ullmannite-type BiIrTe
functional: ML-r2SCAN+rVV10
net spin moment: 0.000 μB/atom

PbMgF6 [R-3]
functional: ML-DD-r2SCANH with spin-orbit coupling
lowest direct band-to-band transition energy minus band gap in DD-r2SCANH: 0.021 eV

Ra2CdO2F2 [C2/m, no. 12]
functional: ML-r2SCAN+SOC
VB spin splitting: 0.00 meV

K6Ca9Sc5Zn20 [C2/m, no. 12]
functional: ML-r2SCAN meta-GGA
reflectivity (650 nm): 58.5 %

Rb2SrP4Se8O27 [Pbca, no. 61]
functional: ML-r2SCAN+SOC
spin-splitting parameter α of the valence band: 0.0000 eV Å

TiSc5Co6 [Immm, no. 71]
functional: ML-r2SCAN meta-GGA
ωp,min: 4.08 eV

Rb9Sc7S16 [P-31m, no. 162]
functional: ML-r2SCAN meta-GGA
effective hole mass parallel to the ab plane: 2.08 m0

Hf4Cu3Bi3As6Pd6 [P4/mmm]
functional: ML-r2SCAN+rVV10
cohesion energy: 4.70 eV atom⁻¹

Ba2H6GeSb [R-3m, no. 166]
functional: ML-r2SCAN meta-GGA
interband part of Im ε(ω) at a photon energy of 0.75 eV: 5.1

Sr3B6Te6Pd17 [Immm, no. 71]
functional: ML-r2SCAN meta-GGA
ρλ along the most favorable axis: 16.9 ×10⁻¹⁶ Ω m²

HfZr4V9Sn [C2/m, no. 12]
functional: ML-r2SCAN meta-GGA
volume scaling exponent of the magnetic moment: 3.37

Cu5Mn7O16 [Pnnm, no. 58]
functional: ML-r2SCAN+U
FM stabilisation energy against the most favourable competing order: -10 meV per magnetic atom

ZnGaBO4 [Imma, no. 74]
functional: ML-r2SCAN meta-GGA
RI: 1.90

LaPt2Al9 [I4_1/amd, no. 141]
functional: ML-r2SCAN meta-GGA
hyperbolic bandwidth: 0.000 eV

Mg3TiZr3 [P6_3/m, no. 176]
functional: ML-r2SCAN meta-GGA
reflectivity (633 nm): 59.3 %

Ca3Mg3Te2O12 [Ia-3d, no. 230], T = 300 K
functional: ML-r2SCAN meta-GGA
frequency below which phonons contribute 50% of κL: 60.8 cm-1

ScZrCr4 [I-4m2, no. 119]
functional: ML-r2SCAN meta-GGA
unscreened plasma energy (minimum over polarisation directions): 2.24 eV

YMo(PO4)3 [P2_1/c, no. 14]
functional: ML-r2SCAN meta-GGA
volume: 14.1 Å³/atom

TaVRh2 [Pmma, no. 51]
functional: ML-r2SCAN meta-GGA
mean imaginary dielectric constant ε₂ due to interband transitions at wavelengths of 800 to 2500 nm: 47.3

Sm(OH)2Cl [Pnma], at 300 K
functional: ML-r2SCAN meta-GGA
lattice contribution to the thermal diffusivity: 1.80 mm²/s

Cr3Mn3Cu8 [Pmm2]
functional: ML-r2SCAN meta-GGA
stiffness coefficient c33: 225 GPa

CsGe [P2_12_12_1, no. 19]
functional: ML-r2SCAN+rVV10
estimated band gap volume deformation potential: -0.90 eV

Sr5CaAs3P2 [Imm2, no. 44]
functional: ML-r2SCAN meta-GGA
ωp,min: 0.61 eV

Ba4VGa2Ni4O15 [I-4, no. 82]
functional: ML-r2SCAN+U
cv at 298 K: 0.426 J g⁻¹ K⁻¹

La2Zn3Al [Imm2, no. 44]
functional: ML-r2SCAN meta-GGA
Young's modulus E: 72 GPa

Na3FeH7 [Cmm2, no. 35]
functional: ML-r2SCAN shifted to the HSE06 gap
linear absorption coefficient (direct transitions, 589 nm): 0.0 per μm

C12H22Rh6O10 [P-1, no. 2]
functional: ML-r2SCAN+rVV10
minimum lattice thermal conductivity κ_min: 0.88 W/m-K

Cr3V3P8 [Pmm2, no. 25]
functional: ML-r2SCAN meta-GGA
shear-wave speed cs: 4.50 km/s

Sr5Ca10La3Ag4Pd2 [Immm]
functional: ML-r2SCAN meta-GGA
C_abs/V of a small sphere in water (400–700 nm): 50.2 μm²/μm³

melt-quenched amorphous Hf0.72Si0.18Lu0.1OxNy (N/(N+O) = 0.16)
functional: ML-r2SCAN with HSE06's shift
remark: a learned potential made the glass; this method failed a lab check
RI at 633 nm: 2.094

KLiF2 [C2/c]
functional: ML-r2SCAN shifted to the HSE06 gap
long-wavelength refractive index: 1.373

ordered Cs0.2Rb0.8I [R-3m, no. 166]
functional: ML-r2SCAN+SOC
spin-splitting coefficient α for conduction electrons: 0.0000 eV Å